A fitted model's guesses for known or invented materials.

MnKHP₃O₁₀ (space group P1̄), (1 1̄ 0) surface plane, from the bulk band edges | ML-r2SCAN+U | valence band maximum below the vacuum level: 7.34 eV
Zn₃Sr₂Si (space group P6₃/mmc) | ML-DFT (r2SCAN) | formation enthalpy: -0.28 eV atom⁻¹
bismuth arsenide (space group R3m) | ML-r2SCAN+D4 | elastic shear modulus: 26.1 GPa
Si-doped Ni at 850 K | ML-DFT (r2SCAN) | grain-boundary segregation free energy ΔG_seg: -0.39 eV
Al₂SrBaGe₂ (space group P6₃/mmc) | ML-DFT (r2SCAN) | compression modulus: 48.8 GPa
β-sodium diuranate | ML-hybrid DFT (HSE06) | ε_inf: 3.59
face-centered cubic gold, Pd in dilute solid solution | ML-DFT (r2SCAN) | heat of solution with respect to the pure elemental solute: -0.25 eV
P₆H₆N₄O₃Mg (space group P2₁/c) | ML-r2SCAN+rVV10 | effective mass (holes): 2.91 m_e
YAuZnGa2 (space group I-4m2) | ML-DFT (r2SCAN) | compression modulus: 99 GPa
PtTc (space group R3̄m), V(Tc)× defect, Tc-rich | ML-DFT (r2SCAN) | defect formation energy: 1.60 eV
Mg3Ga2O6 (space group Immm) | ML-DFT (r2SCAN) | effective mass (holes): 1.95 m_e
magnesium titanate (space group R3̄) | ML-DFT (r2SCAN) | ε_inf: 4.37
titanium (space group P6₃/mmc), Ni in dilute solid solution | ML-DFT (r2SCAN) | heat of solution with respect to the pure elemental solute: 0.26 eV
Al₁₉Cd₄Ba₄ (space group I4̄3m) | ML-DFT (r2SCAN) | elastic shear modulus: 32.8 GPa
Ga₃Pd₄Mg₂ (space group Cmce), V(Ga)× defect, Ga-rich | ML-DFT (r2SCAN) | defect formation energy: 1.40 eV
Al₈Au₃Y₃ (space group C2/m) | ML-DFT (r2SCAN) | formation enthalpy: -0.63 eV atom⁻¹
Pt₂Pd₁₂Fe₂AlMg₁₁ (space group Amm2) | ML-DFT (r2SCAN) | compression modulus: 117 GPa
La₂SnAl₄Te (space group I4̄2m) | ML-r2SCAN+rVV10 | formation enthalpy: -0.62 eV atom⁻¹
Ho2CuS (space group Cmcm) | ML-DFT (r2SCAN) (remark: without LO-TO splitting) | ω_max(Γ): 271 cm⁻¹
Li4PbSnBi2 (space group Cm) | ML-r2SCAN+rVV10 | formation enthalpy: -0.38 eV atom⁻¹
Cs6K4Li5V5Sn30 (space group C2/m) | ML-hybrid DFT (HSE06) | estimated band gap: 0.85 eV
In0.5Al0.5As0.625P0.375/Si0.59375Ge0.28125Sn0.125 on Ge(110) | ML-HSE06+SOC (remark: this method failed a lab check) | valence band step from Si₀.₅₉₃₇₅Ge₀.₂₈₁₂₅Sn₀.₁₂₅ to In₀.₅Al₀.₅As₀.₆₂₅P₀.₃₇₅: -0.56 eV
Ce3MgB16N20 (space group P-1) | ML-DFT (r2SCAN) | formation enthalpy: -1.36 eV atom⁻¹
BiSi2Se6 (space group C2) | ML-r2SCAN+rVV10 | compression modulus: 21.5 GPa
K₅H₃Si₅O₁₄ (space group C2/m) | ML-DFT (r2SCAN) | average electron effective mass: 0.52 m_e
Si-Ta-Al-O glass (cation ratio Si:Ta:Al = 81:11:8) | ML-r2SCAN with HSE06's shift (remark: a learned potential made the glass; this method failed a lab check) | estimated Tauc gap: 5.56 eV
CoAuF5 (space group C2/c) | ML-r2SCAN+U | effective mass (holes): 8.7 m_e
MgSnAs2 (space group I-42d) | ML-r2SCANh | static εr: 11.5
amorphous Ge38Te49Sb13 | ML-r2SCAN+rVV10 (remark: a learned potential made the glass) | formation energy E_f: 0.06 eV atom⁻¹
amorphous Ta59Sb25Sc10Al6 oxynitride with 23% N | an ML model of a learned potential | mass per unit volume: 6.09 g/cm^3
CuAu(101) in contact with CdF₂(111) | ML-r2SCAN+rVV10 with HSE06 band edges | ΦBn: 0.71 eV
β-AlIn₀.₅Ga₀.₅O₃–β-(Al₀.₇₅In₀.₂₅)₂O₃ heterointerface grown on β-In₀.₅Ga₁.₅O₃(001) | an ML model of a dielectric-dependent hybrid+SOC (remark: this method failed a lab check) | valence band step from β-Al₁.₅In₀.₅O₃ to β-AlIn₀.₅Ga₀.₅O₃: 0.24 eV